Surrogate-model predictions

Q: What does estimated r2SCAN+rVV10 give for ZnWO₄ (010) with an Au (001) overlayer (remark: this method failed a lab check: a work of adhesion's change between two substrates)?
A: The ideal work of separation (W_sep) is 0.6 J/m^2.

Task: estimate the estimated r2SCAN+rVV10 result for cubic NdSe (100) on top of trigonal MgAl₂C₂ (0001) (remark: this method failed a lab check: work of separation).
Answer: separation work 1 J/m^2

Task: estimate the estimated r2SCAN+rVV10 result for trigonal SnS₂ (0001) on top of cubic InSb (110).
Answer: separation work 0.2 J/m^2

Task: estimate the estimated r2SCAN+rVV10 result for Pm-3m HoTl(111) on P-3m1 CaMg2N2(0001) (remark: this method failed a lab check: work of separation).
Answer: separation work 1.3 J/m^2

Task: estimate the estimated r2SCAN+rVV10 result for Fd-3m LaRh2(110) on Fm-3m SrO(100) (remark: this method failed a lab check: work of separation).
Answer: separation work 1.5 J/m^2

Q: What does estimated r2SCAN+rVV10 give for ReO₃ (110) with an Ag (111) overlayer (remark: this method has passed no lab check, and failed one on pairs that react)?
A: The ideal work of separation (W_sep) is 0.7 J/m^2.

Task: estimate the estimated r2SCAN+rVV10 result for orthorhombic SrSnO₃ (010) on top of cubic AlAs (100).
Answer: separation work 2.4 J/m^2

Task: estimate the estimated r2SCAN+rVV10 result for Pm-3m PrHg(100) on I-4 ZnAl2Te4(100) (remark: this method failed a lab check: work of separation).
Answer: separation work 1.7 J/m^2

Task: estimate the estimated r2SCAN+rVV10 result for P4132 Ta3Al2C(110) on Fm-3m Th(110).
Answer: separation work 3.5 J/m^2

Q: What does estimated r2SCAN+rVV10 give for rhombohedral BiFeO₃ (112̄0) on top of tetragonal CuBSe₂ (101)?
A: The separation work is 1.2 J/m^2.

Task: estimate the estimated r2SCAN+rVV10 result for P-3m1 Ni2In3(10-10) on P6/mmm YSi2(11-20).
Answer: separation work 2.1 J/m^2

Q: What does estimated r2SCAN+rVV10 give for hexagonal Hf (101̄1) on top of tetragonal V₃B₂ (201)?
A: The separation work is 4.6 J/m^2.